Predictions of a model fitted to DFT for possibly hypothetical materials

Calculations on the Ni2B/CdS(0001) metal-semiconductor junction with ML-r2SCAN yield an interfacial energy of 1.4 J/m². Calculations on CaCr6Sn (space group Cmc21) with ML-r²SCANh yield an estimated band gap of 0.0 eV. Calculations on Rb4Nd4SnGe3S16 (space group P212121) with ML-r²SCAN+rVV10 yield an incompressibility of 34 GPa. With ML-r2SCAN, we obtain for CuPdH (space group No. 1) a formation energy per atom of 0.0 eV atom⁻¹. With ML-r²SCAN+rVV10, we obtain for a tetragonal W2B(001)/tetragonal BaHfN2(001) stack (remark: this method failed a lab check) a W_sep of 1.3 J/m². With ML-r²SCAN+rVV10, we obtain for amorphous zirconium hafnium barium oxide (Zr0.86Hf0.12Ba0.02O1.98) (remark: a learned potential made the glass) an energy of formation of -3.7 eV atom⁻¹. With ML-r2SCAN, we obtain for AlSi6SnPt4 (space group No. 26) a shear modulus G of 66 GPa. Calculations on ZrY3O7 (space group No. 20) with ML-r²SCAN+U (remark: without LO-TO splitting) yield a maximum zone-center phonon frequency (no LO-TO splitting) of 751 1/cm. Calculations on a lithium-for-strontium substitution in SnSrGeO5 (space group No. 173) with ML-DD-RSH-CAM (remark: further charges may be stable) yield a (0/-) defect level above the top of the valence band of 2.6 eV. With ML-r2SCAN, we obtain for the (10-10) surface of Cu4MgO5 (space group No. 156) a surface energy of 1.0 J/m². With ML-DD-RSH-CAM with spin-orbit coupling, we obtain for VTiAgO5 (space group No. 139) an estimated band gap of 3.6 eV. Calculations on C4H14Br4N2Pb (space group P-1) with ML-r²SCAN+rVV10 yield a CBM effective mass of 0.5 m_e. Calculations on amorphous Hf86Ge14 oxynitride with 49% N with ML-r²SCAN+rVV10 (remark: a learned potential made the glass) yield an energy of formation of -2.5 eV atom⁻¹. With ML-HSE06, we obtain for AlAcLi2S4 (space group No. 121) an estimated band gap of 3.5 eV. Calculations on InTi4N3 (space group P63/mmc) with ML-r2SCAN yield an electrical resistivity at 300 K of 54 uOhm cm. Calculations on CaLa2BeSO8 (space group P2/c) with ML-r²SCAN+rVV10 yield a formation energy per atom of -3.0 eV atom⁻¹. With ML-r2SCAN, we obtain for an isolated Mn solute atom in bcc zinc metal a ΔH_sol (elemental solute reference) of -0.1 eV. With ML-HSE06 with spin–orbit coupling, we obtain for the Ge/Al0.9375Ga0.0625As0.9375Sb0.0625 interface, strained to Ge (001) (remark: this method failed a lab check) an Ev(Ge) - Ev(Al0.9375Ga0.0625As0.9375Sb0.0625) of 1.0 eV. With ML-r2SCAN, we obtain for SnAl4S7 (space group No. 31) an ε∞ of 4.8. Calculations on Nb on Si's site in Cu2CdSiTe4 (space group I-42m) with ML-HSE06 (remark: further charges may be stable) yield a (+/0) defect level above the top of the valence band of 0.2 eV. With ML-r²SCAN+rVV10 on a learned potential's paths, we obtain for migration of the zinc interstitial in Tm2ZnSe4 (space group No. 26) (ion charge: 2, path: the easiest) a barrier height for migration of 0.7 eV. Calculations on the (01-18) surface of Ir9Ni9CoGa12Al3 (space group No. 166) with an ML model of the study of adsorption in HSE06+D4 (starting from r²SCAN's structures) yield a CO adsorption energy (HSE06+D4) of -2.4 eV. With ML-r2SCAN, we obtain for ThCaO3 (space group No. 62) a shear modulus G of 60 GPa. Calculations on monolayer antimonene contacted by Ir(110) with ML-r²SCAN+rVV10 yield an unrelaxed work of adhesion of 3.7 J/m².